SrHfV$_2$O$_8$ (C2/m); ML-r2SCAN shifted to the HSE06 gap; Abbe number (ν$_d$) 28
LiGaI$_4$ (P2$_1$/c); ML-r2SCAN+rVV10 shifted to the HSE06 gap; Abbe number (ν$_d$) 16
CdCr2(P2O7)2 (P1); ML-r2SCAN+U shifted to the HSE06 gap; Abbe number (ν$_d$) 48
C$_{24}$H$_{40}$N$_2$O$_{12}$ (R$\bar{3}$c); ML-r2SCAN+rVV10 shifted to the HSE06 gap; Abbe number (ν$_d$) 38
CsKCdH$_4$ (I4mm); ML-r2SCAN shifted to the HSE06 gap; Abbe number (ν$_d$) 20
Ca$_3$SeF$_4$ (R$\bar{3}$m); ML-r2SCAN shifted to the HSE06 gap; Abbe number (ν$_d$) 27
K$_3$Ba$_2$PaS$_6$ (C2/m); ML-r2SCAN+rVV10 shifted to the HSE06 gap; Abbe number (ν$_d$) 15
O$_{28}$Ge$_{28}$LiN$_{14}$ (P$\bar{1}$); ML-r2SCAN+rVV10 shifted to the HSE06 gap; Abbe number (ν$_d$) 14
Gd$_2$Mg$_2$Al$_4$Cd$_2$O$_{13}$ (Pbcm); ML-r2SCAN shifted to the HSE06 gap; Abbe number (ν$_d$) 44
BaCaFe2O5 (Pna21); ML-r2SCAN+U shifted to the HSE06 gap; Abbe number (ν$_d$) 20
Sr$_2$CaMg$_3$S$_2$O$_{12}$ (C2); ML-r2SCAN shifted to the HSE06 gap; Abbe number (ν$_d$) 70
RbSbBrF$_3$ (P$\bar{1}$); ML-r2SCAN shifted to the HSE06 gap; Abbe number (ν$_d$) 26
Cs$_2$Ta$_2$(P$_2$O$_7$)$_3$ (P6$_3$/m); ML-r2SCAN shifted to the HSE06 gap; Abbe number (ν$_d$) 41
TeP2O7 (Fdd2); ML-r2SCAN+U shifted to the HSE06 gap; Abbe number (ν$_d$) 41
Ni$_3$BBrO$_8$ (R$\bar{3}$m); ML-r2SCAN+U shifted to the HSE06 gap; Abbe number (ν$_d$) 14
Cs$_2$ScNaBr$_6$ (R$\bar{3}$); ML-r2SCAN+rVV10 shifted to the HSE06 gap; Abbe number (ν$_d$) 27